Machine-learning estimates for materials that may not exist (not first-principles results)

[ML-r²SCAN+rVV10] SnInMn26YTe30 (Cm), (201)-oriented surface: surface energy = 0.39 J m-2
[ML-r2SCAN meta-GGA] AgFe7 (P2): G = 55 GPa
[ML-r2SCAN meta-GGA] amorphous SiO2/HfO2 gate stack with 50% Ca–50% Tb oxide dipole layer (remark: a learned potential made the glass; this method failed a lab check; the HfO2 is largely crystalline): Vt shift = -0.675 V
[ML-r2SCAN meta-GGA] Sm2Si3Te4O14 (R-3): electron band mass = 2.49 m_e
[ML-PBEsol+U] Al4Be15O21 (P31m): static εr = 7.7
[ML-r2SCAN meta-GGA] Ag3GeTe3 (P21/c): formation energy from the elements = -0.06 eV per atom
[ML-HSE06 hybrid DFT] Ni12Cu3Mg24O41 (P-3): estimated band-gap energy = 1.16 eV
[ML-r2SCAN meta-GGA] Zn4Ba3 (Cmcm): formation energy from the elements = -0.19 eV per atom
[ML-r²SCAN+rVV10 with HSE06 band edges] hexagonal MoS2 (0001)/monoclinic Te2O5 (10-1) heterojunction, fit 3: VBM of MoS2 relative to Te2O5 = 2.49 eV
[ML-r²SCAN and r²SCAN+rVV10] MgRbFrBr2Cl2 (P212121): static εr = 6.16
[ML-r²SCAN+rVV10 with HSE06 band edges] monolayer PtS2 on Sb(0001) (remark: this method failed a lab check): barrier height ΦBn = 0.45 eV
[ML-HSE06 hybrid DFT] ZnLaPO (P4/nmm), Li_Zn center (remark: further charges may be stable): (0/−1) level relative to the valence band maximum = 0.00 eV
[ML-r2SCAN meta-GGA] PbBaGe (Cmcm), (010)-oriented surface: surface energy = 0.36 J m-2
[an ML model of a learned potential] a-Se35Te34Ge16As15: ρ_mass = 4.70 g/cm^3
[ML-r²SCAN+U+rVV10] CaSe2O7 (C2/c), (100) surface: surface energy = 0.34 J m-2
[ML-r2SCAN meta-GGA] YV (Pm-3m): estimated band-gap energy = 0.00 eV